Machine-learning estimates, not calculations

Compound, Space group, Case, Functional, Remark, Result
ZrO2, P42/nmc, "B migration by the vacancy mechanism, tetragonal, on Zr's site, paired with a vacancy of Zr, charge -5", ML-estimated DFT-r2SCAN, -, migration barrier 2.29 eV
4H-silicon carbide, #186, "iron diffusing interstitially, +1 charge state", surrogate DFT-r2SCAN, -, migration barrier 2.23 eV
MgO, Fm-3m, "P migration by the vacancy mechanism, rock-salt, on O's site, paired with a vacancy of O, charge +1", ML-predicted DFT-r2SCAN, -, migration barrier 2.95 eV
InGaZnO4 (IGZO), #10, "pair made of iron replacing zinc and calcium replacing zinc, an ordered alloy", ML-estimated DFT-HSE06, shallow levels aren't counted, donor level (1+/0) above E_v 2.18 eV
monoclinic hafnium oxide, #14, pair made of copper in an interstitial position and tungsten replacing hafnium, ML-predicted DFT-HSE06, -, binding energy of the complex for W_{Hf}[2+] + Cu_{i}[1+] → (W_{Hf}–Cu_{i})[3+] (isolated defects minus complex) -0.03 eV
zinc-blende gallium arsenide, -, pair made of sodium in an interstitial position and tellurium replacing arsenic, ML-estimated DFT-HSE06, -, binding energy of the complex for Te_{As}[1+] + Na_{i}[1+] + 2 e⁻ → (Te_{As}–Na_{i})[0] (isolated defects minus complex) -0.14 eV
zinc-blende CdTe, F-43m, Ga on Cd's site next to Sn on Cd's site, ML-predicted DFT-HSE06, -, binding energy of the complex for Fermi energy at the valence band edge (isolated defects minus complex) -0.41 eV
diamond cubic silicon, -, pair made of oxygen in an interstitial position and nickel in an interstitial position, ML-estimated DFT-HSE06, -, binding energy of the complex for Ni_{i}[0] + O_{i}[0] → (Ni_{i}–O_{i})[0] (isolated defects minus complex) 0.36 eV
alpha-germanium, -, pair made of fluorine in an interstitial position and beryllium in an interstitial position, ML-estimated DFT-HSE06, shallow levels aren't counted, transition level (1+/1-) above E_v 0.69 eV
rutile germanium dioxide, -, pair made of selenium replacing oxygen and antimony replacing germanium, ML-predicted DFT-HSE06, -, binding energy of the complex for Sb_{Ge}[1+] + Se_{O}[0] → (Sb_{Ge}–Se_{O})[1+] (isolated defects minus complex) -0.08 eV
beta-Ga2O3, C2/m, B on Ga's site next to Cu on Ga's site, ML-DFT-HSE06, -, binding energy of the complex for B_{Ga}[0] + Cu_{Ga}[0] → (B_{Ga}–Cu_{Ga})[0] (isolated defects minus complex) 0.4 eV
θ-alumina, #12, pair made of chlorine in an interstitial position and strontium replacing aluminum, ML-DFT-HSE06, -, binding energy of the complex for Sr_{Al}[1+] + Cl_{i}[1+] → (Sr_{Al}–Cl_{i})[2+] (isolated defects minus complex) 0.6 eV
beta-Si3N4, P63/m, Sn on Si's site next to Zr on Si's site, ML-predicted DFT-HSE06, -, binding energy of the complex for Sn_{Si}[0] + Zr_{Si}[0] → (Sn_{Si}–Zr_{Si})[0] (isolated defects minus complex) -0.09 eV
2H-MoS2, P63/mmc, Ga on Mo's site next to Sc on Mo's site, surrogate DFT-HSE06, -, binding energy of the complex for Fermi energy at mid-gap (isolated defects minus complex) -0.23 eV
cubic yttrium oxide, #206, pair made of titanium replacing yttrium and tin replacing yttrium, ML-estimated DFT-HSE06, -, binding energy of the complex for neutral defects (isolated defects minus complex) 0.96 eV
c-indium oxide, -, pair made of tellurium replacing oxygen and phosphorus replacing oxygen, ML-estimated DFT-HSE06, -, binding energy of the complex for P_{O}[3+] + Te_{O}[0] → (P_{O}–Te_{O})[3+] (isolated defects minus complex) 0.86 eV